compound	space group	system	functional	result
BaCaGe	Pnma	neutral Ge vacancy, Ge-rich	ML-r²SCAN	formation enthalpy 3.00 eV
La3O14Ti4Y	R-3m	-	ML-HSE	enthalpy of formation -3.48 eV atom⁻¹